Output of a DFT surrogate for real and hypothetical materials (not first-principles results).

Compound & Theory & Remark & Hole barrier from the first layer into the second [eV] \\
\hline
In0.3125Ga0.6875As/Al0.375Ga0.625Sb on AlAs0.5625P0.4375(001) & ML-HSE06 with spin–orbit coupling & this method failed a lab check & -0.87 \\
InAsP (P content 6.25%)–Al$_{0.625}$Ga$_{0.375}$As$_{0.75}$Sb$_{0.25}$ heterointerface on a (001) GaSb substrate & ML-HSE06 with spin–orbit coupling & this method failed a lab check & -0.18 \\
InP–ZnMgSe (Zn content 37.5%) heterointerface on a (110) In$_{0.8125}$Ga$_{0.1875}$P substrate & ML-HSE06 with spin–orbit coupling & this method failed a lab check & 1.10 \\
CdO–AlGaN (Al content 81.25%) heterointerface on a (0001) Al$_{0.9375}$Ga$_{0.0625}$N substrate & ML-HSE06 with spin–orbit coupling & this method failed a lab check & 1.06 \\
InAlAs (In content 31.25%)–In$_{0.1875}$Al$_{0.8125}$As$_{0.375}$Sb$_{0.625}$ heterointerface on a (110) InAs substrate & ML-HSE06 with spin–orbit coupling & this method failed a lab check & -0.27 \\
In0.5Al0.5As/InP on Hg0.5Cd0.5S(001) & ML-HSE06 with spin–orbit coupling & this method failed a lab check & 0.17 \\
In$_{0.625}$Ga$_{0.375}$As$_{0.9375}$P$_{0.0625}$–AlAsP (P content 12.5%) heterointerface on a (001) GaAs substrate & ML-HSE06 with spin–orbit coupling & this method failed a lab check & 0.80 \\
Cd$_{0.0625}$Mg$_{0.9375}$Se$_{0.75}$Te$_{0.25}$–Zn$_{0.75}$Cd$_{0.25}$Se$_{0.25}$Te$_{0.75}$ heterointerface on a (001) MgTe substrate & ML-HSE06 with spin–orbit coupling & this method failed a lab check & -0.93 \\
In$_{0.8125}$Al$_{0.125}$Ga$_{0.0625}$As–AlAsSb (Sb content 62.5%) heterointerface on a (001) InAs substrate & ML-HSE06 with spin–orbit coupling & this method failed a lab check & -0.09 \\
In$_{0.375}$Ga$_{0.625}$As$_{0.5625}$P$_{0.4375}$–In$_{0.25}$Ga$_{0.75}$As$_{0.375}$P$_{0.625}$ heterointerface on a (001) InP substrate & ML-HSE06 with spin–orbit coupling & this method failed a lab check & -0.02 \\
InAs–Cd$_{0.1875}$Mg$_{0.8125}$Se$_{0.75}$Te$_{0.25}$ heterointerface on a (110) InAs substrate & ML-HSE06 with spin–orbit coupling & this method failed a lab check & 1.11 \\
In$_{0.4375}$Ga$_{0.5625}$As$_{0.9375}$Sb$_{0.0625}$–Al$_{0.75}$Ga$_{0.25}$As$_{0.8125}$P$_{0.1875}$ heterointerface on a (001) InP substrate & ML-HSE06 with spin–orbit coupling & this method failed a lab check & 0.36 \\